Estimates, from a fitted model

For each compound: ML-estimated atomic volume Ω [Å³]; ML-estimated Young modulus [GPa]; ML-estimated Debye θ [K]
thallium palladium chloride (Tl2PdCl6) (#225) = 26, 20.3, 140
H9CuV5I3N = 13.5, 49.2, 270
In4B2O9 = 11.2, 168, 460
TaCoSi = 13.3, 347, 480
lithium magnesium gallium silicide (LiMg2GaSi2) = 19.2, 111, 520
Br6GeHg7Ru4 = 25, 43.5, 140
MnH2SeO5 = 11.1, 53, 330
intermetallic Cs2Hf3 = 39, 24.0, 110
LaAlTeO6 = 12.9, 171, 470
BrCoS2Sb = 22, 46.4, 210
strontium copper oxide (Sr2Cu2O5) (#55) = 12.8, 140, 420
BaEu2ZrO5 = 15.8, 150, 360
thallium vanadium sulfide (Tl3VS8) = 25, 28.3, 170
elpasolite Rb2KCuF6 = 16.8, 45.4, 280
cesium lanthanum molybdenum oxide (Cs3LaMo3O12) = 19.9, 39.3, 220
CsHo(WO4)2 = 14.2, 100, 290